Values estimated by a neural network for possibly hypothetical materials (not first-principles results):

With ML-r2SCAN+rVV10, we obtain for RbCrP2Se2S5 [I-4] a vibrational Helmholtz energy A_vib at 200 K of 19.4 meV per atom.

With ML-r2SCAN+rVV10, we obtain for In3CuS2 [Pmn2_1] a smallest principal Drude plasma energy ħω_p of 1.88 eV.